Surrogate-model predictions

compound & functional & remark & work of interfacial separation [J/m2] \\
\hline
B(01-12) covered by TiW(100) [bcc (100)] & ML-predicted r2SCAN+rVV10 & this method failed a lab check: work of separation & 4.8 \\
Ta2N(0001) covered by CoAl(100) & ML-predicted r2SCAN+rVV10 & - & 6.31 \\
Zr9S2(001) covered by TiRu(100) & ML-predicted r2SCAN+rVV10 & - & 5.28 \\
GaP(111)B covered by Sm2O2S(0001) & ML-predicted r2SCAN+rVV10 & - & 0.89 \\
HfRu(111) covered by IrO2(100) & ML-predicted r2SCAN+rVV10 & - & 4.8 \\
hexagonal Co(10-10) covered by Nb2B3(010) & ML-predicted r2SCAN+rVV10 & - & 4.27 \\
R-3m PdCoO2(01-12) on Pnma NiGe(101) & ML-predicted r2SCAN+rVV10 & - & 2.28 \\
SmSI(0001) covered by NaF(100) & ML-predicted r2SCAN+rVV10 & - & 0.19 \\